A fitted model's guesses for known or invented materials (not calculations).

LiZnN(110) [F-43m] on top of CdSe(110) [F-43m] by ML-r2SCAN+rVV10 with HSE06 band edges → conduction-band edge of LiZnN above that of CdSe 1.1 eV